Estimates for ideal, clean interfaces

crystal, theory, remark, interface separation energy [J m-2]
Pnma NaMgF3(001) on top of Cmc21 Sr2Nb2O7(010), ML-r²SCAN+rVV10, -, 0.86
Fd-3m LaRh2(111) on top of P21/m HfSe3(001), ML-r²SCAN+rVV10, this method failed a lab check: work of separation, 1.89
R-3m B13C2(0001) on top of R-3 CaPtF6(01-12), ML-r²SCAN+rVV10, this method failed a lab check: work of separation, 1.48
Pnma PtSi(011) on top of Pmc21 InGaN2(110) [wurtzite (10-10)], ML-r²SCAN+rVV10, this method failed a lab check: work of separation, 3.14
I4/mmm TiAl3(112) on top of P63/mmc Zr(10-10), ML-r²SCAN+rVV10, -, 3.35
P-3m1 Ba3MgNb2O9(0001) on top of Pm-3m TlBr(110), ML-r²SCAN+rVV10, -, 0.93
Fm-3m NbC(100) on Pn-3m SiC2N4(100), ML-r²SCAN+rVV10, this method failed a lab check: work of separation, 1.07
Imm2 Cu2SnTe3(010) on top of P213 FeSi(110), ML-r²SCAN+rVV10, this method failed a lab check: work of separation, 1.98
I4/mmm Gd2BiO2(001) on top of R-3 SbI3(0001), ML-r²SCAN+rVV10, this method failed a lab check: work of separation, 1.93
P4/mmm BaNb4O6(001) on top of P4/mmm MnPt(001), ML-r²SCAN+rVV10, -, 2.62
P6/mmm YB2(10-11) on top of Pnnm RuSb2(101), ML-r²SCAN+rVV10, this method failed a lab check: work of separation, 2.45
Fd-3m Si(100) on top of Pnma NdRhO3(100), ML-r²SCAN+rVV10, -, 3.05
R-3m Sb(0001) on top of Pm-3n Nb3Au(111), ML-r²SCAN+rVV10, -, 2.37
Pm-3n V3Ge(110) on Ibam Ba2ZnSb2(010), ML-r²SCAN+rVV10, this method failed a lab check: work of separation, 1.7
P63mc GaN(11-20) on top of Fm-3m Na2O(110), ML-r²SCAN+rVV10, -, 1.07
Pm-3m TbHg(110) on top of F-43m AlP(110), ML-r²SCAN+rVV10, this method failed a lab check: work of separation, 1.95